Surrogate-model predictions for materials that may not exist (not first-principles results):

BaGd$_2$O$_4$ (Fd$\bar{3}$m, #227) by ML-r²SCAN and HSE06 -> intensity of the strongest IR band 3673 km/mol